Properties predicted by machine learning (not simulated directly).

Calculations on P4/nmm LaOF(100) covered by Fm3̄m MgO(100), coincidence cell 2 with ML-r2SCAN+rVV10 (remark: this method failed a lab check) yield an ideal work of separation of 0.7 J/m^2. Calculations on P6₃/mmc Ru(0001) covered by Fd3̄m HfW₂(110) with ML-r2SCAN+rVV10 (remark: this method failed a lab check) yield an ideal work of separation of 5.4 J/m^2. Calculations on P6₂22 CrSi₂(101̄0) covered by Pm3̄m NiAl(110) with ML-r2SCAN+rVV10 (remark: this method failed a lab check) yield an ideal work of separation of 3.2 J/m^2. Calculations on P2/c InTaO4(010) on Immm Rb2PtS2(001) with ML-r2SCAN+rVV10 (remark: this method failed a lab check) yield an ideal work of separation of 0.5 J/m^2. Calculations on P2₁/c ZrO₂(110) covered by Fm3̄m Ac(111) with ML-r2SCAN+rVV10 (remark: this method failed a lab check) yield an ideal work of separation of 1.6 J/m^2. With ML-r2SCAN+rVV10, we obtain for F4̄3m BeS(100) covered by Fm3̄m Ag(111), coincidence cell 2 (remark: this method failed a lab check) an ideal work of separation of 0.8 J/m^2. Calculations on Pnma GdScO3(110) on P63/m Si3N4(10-10) with ML-r2SCAN+rVV10 (remark: this method failed a lab check) yield an ideal work of separation of 2.9 J/m^2. Calculations on F-43m NbRuSb(110) on Fd-3m Si(100) with ML-r2SCAN+rVV10 (remark: this method failed a lab check) yield an ideal work of separation of 2.6 J/m^2. Calculations on P4/mmm FePt(001) covered by C2/m CuAl(001) with ML-r2SCAN+rVV10 (remark: this method failed a lab check) yield an ideal work of separation of 4.2 J/m^2. Calculations on Pm-3m Fe4N(110) on Pm-3m TbHg(111) with ML-r2SCAN+rVV10 (remark: this method failed a lab check) yield an ideal work of separation of 3.4 J/m^2. With ML-r2SCAN+rVV10, we obtain for Pm3̄m ScPt(110) covered by Pnma LaInO₃(001) (remark: this method failed a lab check) an ideal work of separation of 2.7 J/m^2. With ML-r2SCAN+rVV10, we obtain for Fm-3m LiH(100) on P4/mcc TaTe4(100) (remark: this method failed a lab check) an ideal work of separation of 0.3 J/m^2. Calculations on I4/mmm Ba₂ZrS₄(001) covered by Pnma Mg₂SiO₄(100) with ML-r2SCAN+rVV10 (remark: this method failed a lab check) yield an ideal work of separation of 1.0 J/m^2. Calculations on Fm-3m NaCl(100) on Pm-3m Sr3BiN(110) with ML-r2SCAN+rVV10 (remark: this method failed a lab check) yield an ideal work of separation of 0.3 J/m^2. Calculations on Pna2₁ CdP₂(100) covered by Im3̄m Ta(110) with ML-r2SCAN+rVV10 (remark: this method failed a lab check) yield an ideal work of separation of 2.6 J/m^2. Calculations on Fm-3m Li2O(111) on P4/mmm PdHg(110) with ML-r2SCAN+rVV10 (remark: this method failed a lab check) yield an ideal work of separation of 0.6 J/m^2.